Task: estimate the ML-DFT-r2SCAN result for NiPdPt6 (P4/mmm, tetragonal).
Answer: Drude plasma energy ħΩ_p 6.16 eV

Q: What does ML-DFT-r2SCAN give for Ag5CuF5Se2 (Pm, monoclinic)?
A: The Drude plasma energy ħΩ_p is 1.76 eV.